Surrogate-model predictions

Cs2PbCl6(110) [Fm-3m] covered by BaSnO3(110) [Pm-3m] / ML-r2SCAN+rVV10 / work of separation 0.6 J m-2
CaZrO3(100) [Pnma] covered by LaScO3(100) [Pnma] / ML-r2SCAN+rVV10 / work of separation 3.1 J m-2